# Properties predicted by machine learning for possibly hypothetical materials (not calculations)

When CsPtUO₆ (C2/c) (at a temperature of 300 K) is calculated with ML-r²SCAN, the frequency below which heat is carried (50%) is 47.4 cm-1.

When Sr₃Ga₂Se₆ (R3) (at a temperature of 300 K) is calculated with ML-r²SCAN, the frequency below which heat is carried (50%) is 25.3 cm-1.

When NiV2Te2O10 (P-1) (at 300 K) is calculated with ML-r2SCAN+U, the frequency below which heat is carried (50%) is 59.0 cm-1.

When K2Na3Ge5P5 (R3m) (at 300 K) is calculated with ML-r2SCAN+rVV10, the frequency below which heat is carried (50%) is 37.2 cm-1.

When AlNbO₄ (C2/m) (at a temperature of 300 K) is calculated with ML-r²SCAN, the frequency below which heat is carried (50%) is 83.4 cm-1.

When Ba2Zn2As3 (C2/m) (at 300 K) is calculated with ML-r2SCAN+rVV10, the frequency below which heat is carried (50%) is 36.8 cm-1.

We ran ML-r2SCAN+rVV10 on RbSe₃ (P4̄2₁m) (at a temperature of 300 K) and found that its frequency below which heat is carried (50%) is 26.5 cm-1.

We ran ML-r2SCAN+U on NaCrW₂O₈ (P2/c) (at a temperature of 300 K) and found that its frequency below which heat is carried (50%) is 58.1 cm-1.